Estimates, from a fitted model

The ML-estimated high-frequency dielectric constant of NaGaS2 at room temperature is 4.3.

The ML-estimated high-frequency dielectric constant of Al₀.₆₄In₀.₁₃Ga₀.₂₃N₀.₉₂O₀.₀₈ at room temperature is 4.3.

The ML-estimated high-frequency dielectric constant of Rb2Ba4Zn2Sb4Se13 at room temperature is 6.6.